According to ML-r2SCAN+rVV10 with HSE06 band edges, Cmce P(010) on Pnma LaRhO3(100) has a valence band offset E$_v$(film) − E$_v$(substrate) of 1.18 eV.

According to ML-r2SCAN+rVV10 with HSE06 band edges, P-3m1 AgScSe2(10-12) on P2/c InTaO4(010) has a valence band offset E$_v$(film) − E$_v$(substrate) of 3.20 eV.

At the ML-r2SCAN+rVV10 with HSE06 band edges level, a hexagonal MoTe$_2$ (0001)/rhombohedral BaTiO$_3$ (11$\bar{2}$0) stack shows a valence band offset E$_v$(film) − E$_v$(substrate) of 1.99 eV.

According to ML-r2SCAN+rVV10 with HSE06 band edges, a cubic TiPtSn (110)/orthorhombic BaTiO$_3$ (010) stack has a valence band offset E$_v$(film) − E$_v$(substrate) of 3.13 eV.

According to ML-r2SCAN+rVV10 with HSE06 band edges, a monoclinic ScAl$_3$N$_4$ (010) [wurtzite (11-20)]/cubic LiCl (100) stack has a valence band offset E$_v$(film) − E$_v$(substrate) of 1.84 eV.

According to ML-r2SCAN+rVV10 with HSE06 band edges, a monoclinic BiSe$_2$ (100)/tetragonal CuGaSe$_2$ (110) stack has a valence band offset E$_v$(film) − E$_v$(substrate) of -0.26 eV.

According to ML-r2SCAN+rVV10 with HSE06 band edges, a cubic CdTe (100)/rhombohedral TlBiS$_2$ (0001) stack, coincidence cell 2 has a valence band offset E$_v$(film) − E$_v$(substrate) of -0.14 eV.

At the ML-r2SCAN+rVV10 with HSE06 band edges level, a ferroelectric orthorhombic HfO$_2$ (100)/rhombohedral LaCuO$_2$ (01$\bar{1}$2) stack shows a valence band offset E$_v$(film) − E$_v$(substrate) of -1.76 eV.

At the ML-r2SCAN+rVV10 with HSE06 band edges level, a trigonal GeO$_2$ (10$\bar{1}$1)/TiO$_2$ (100) (P4$_2$/mnm) stack shows a valence band offset E$_v$(film) − E$_v$(substrate) of -1.22 eV.

According to ML-r2SCAN+rVV10 with HSE06 band edges, Fm-3m CaS(100) on P63/mmc GaSe(0001) has a valence band offset E$_v$(film) − E$_v$(substrate) of 0.06 eV.

At the ML-r2SCAN+rVV10 with HSE06 band edges level, Pm-3m Ca3PN(110) on Immm CsS(010), fit 2 shows a valence band offset E$_v$(film) − E$_v$(substrate) of 1.83 eV.

According to ML-r2SCAN+rVV10 with HSE06 band edges, P-3m1 La2O3(0001) on Pbca ZnAs(100) has a valence band offset E$_v$(film) − E$_v$(substrate) of -2.48 eV.

At the ML-r2SCAN+rVV10 with HSE06 band edges level, an orthorhombic YAlO$_3$ (100)/GaTaO$_4$ (110) (P2/c) stack shows a valence band offset E$_v$(film) − E$_v$(substrate) of 0.00 eV.

According to ML-r2SCAN+rVV10 with HSE06 band edges, an orthorhombic Rh$_2$S$_3$ (001)/cubic GaAs (110) stack has a valence band offset E$_v$(film) − E$_v$(substrate) of -0.22 eV.

At the ML-r2SCAN+rVV10 with HSE06 band edges level, an orthorhombic Al$_2$TiO$_5$ (010)/zinc-blende ZnTe (110) stack shows a valence band offset E$_v$(film) − E$_v$(substrate) of -3.51 eV.

At the ML-r2SCAN+rVV10 with HSE06 band edges level, an antifluorite Na$_2$Te (110)/hexagonal MoTe$_2$ (0001) stack shows a valence band offset E$_v$(film) − E$_v$(substrate) of -0.16 eV.

According to ML-r2SCAN+rVV10 with HSE06 band edges, a monoclinic ZrS$_3$ (001)/orthorhombic PtF$_4$ (100) stack has a valence band offset E$_v$(film) − E$_v$(substrate) of 1.67 eV.

According to ML-r2SCAN+rVV10 with HSE06 band edges, a rhombohedral PrAlO$_3$ (10$\bar{1}$4)/skutterudite CoSb$_3$ (110) stack (remark: 4f levels left out) has a valence band offset E$_v$(film) − E$_v$(substrate) of -3.57 eV.

At the ML-r2SCAN+rVV10 with HSE06 band edges level, a tetragonal AgAlSe$_2$ (101)/rhombohedral CuRhO$_2$ (10$\bar{1}$4) stack shows a valence band offset E$_v$(film) − E$_v$(substrate) of 0.14 eV.

At the ML-r2SCAN+rVV10 with HSE06 band edges level, P63/mmc AgAlO2(10-10) on R-3c AlF3(11-20) shows a valence band offset E$_v$(film) − E$_v$(substrate) of 5.29 eV.

According to ML-r2SCAN+rVV10 with HSE06 band edges, a wurtzite-derived Zn$_2$PN$_3$ (100)/cubic antiperovskite Ca$_3$PN (110) stack has a valence band offset E$_v$(film) − E$_v$(substrate) of -2.03 eV.

At the ML-r2SCAN+rVV10 with HSE06 band edges level, a tetragonal Ag$_2$BaGeS$_4$ (110)/hexagonal InN (11$\bar{2}$0) stack, coincidence cell 3 shows a valence band offset E$_v$(film) − E$_v$(substrate) of 0.84 eV.

According to ML-r2SCAN+rVV10 with HSE06 band edges, P-4m2 HgCdTe2(001) [zincblende (100)] on F-43m CdSe(110) has a valence band offset E$_v$(film) − E$_v$(substrate) of 0.77 eV.

At the ML-r2SCAN+rVV10 with HSE06 band edges level, a cubic CdTe (110)/rhombohedral MgCN$_2$ (01$\bar{1}$2) stack shows a valence band offset E$_v$(film) − E$_v$(substrate) of 1.00 eV.